Estimates for ideal, clean interfaces

We ran estimated r2SCAN+rVV10 on Pm-3m HoTl(111) on P3112 V6C5(0001) and found that its work per unit area to separate the interface into two free surfaces is 3.54 J/m².

We ran estimated r2SCAN+rVV10 on P4/mcc NbTe4 (110)/Fm-3m Rh (111) and found that its work per unit area to separate the interface into two free surfaces is 1.74 J/m².